compound  theory  remark  work of separation [J/m²]
Li(110)/olivine-type Mg<sub>2</sub>SiO<sub>4</sub>(100)  ML-r2SCAN+rVV10  this method failed a lab check  1.06
Cr(110)/scheelite-type CaMoO<sub>4</sub>(001)  ML-r2SCAN+rVV10  this method failed a lab check  1.77
Nb(110) on V2C(110) (ζ-Fe2N structure)  ML-r2SCAN+rVV10  this method failed a lab check  4.49
Rh(001)/Ta-terminated CuAl2-type Ta<sub>2</sub>B(001)  ML-r2SCAN+rVV10  this method failed a lab check  6.35
Pt(001)/Ti-terminated Mn5Si3-type Ti<sub>5</sub>Si<sub>3</sub>(0001)  ML-r2SCAN+rVV10  this method failed a lab check  5.41
In(101)/Pb-terminated tetragonal perovskite-type PbTiO<sub>3</sub>(100)  ML-r2SCAN+rVV10  this method failed a lab check  0.52
Pt(001)/TaN-terminated TaN(0001) (ε-TaN type)  ML-r2SCAN+rVV10  this method failed a lab check  2.89
Ru(0001)/FeB-type ZrSi(210)  ML-r2SCAN+rVV10  this method failed a lab check  4.24
Cu(111)/orthorhombic perovskite-type LaInO<sub>3</sub>(001)  ML-r2SCAN+rVV10  this method failed a lab check  1.40
Sb(0001) on SrMoO3(110) (cubic perovskite structure)  ML-r2SCAN+rVV10  this method failed a lab check  0.65
Sc(0001)/rock salt-type KBr(110)  ML-r2SCAN+rVV10  this method failed a lab check  0.56
Ag(111)/fluorite-type CeO<sub>2</sub>(110)  ML-r2SCAN+rVV10  this method failed a lab check  0.86